Machine-learning estimates, not calculations

| Compound | Symmetry | Case | Theory | Remark | Ε(+3/+2) above the valence band maximum [eV] |
|---|---|---|---|---|---|
| α-Al2O3 | R-3c | one Zr atom in place of a host Al atom next to Br at a site normally held by O | surrogate HSE06 | shallow levels aren't counted | 0.01 |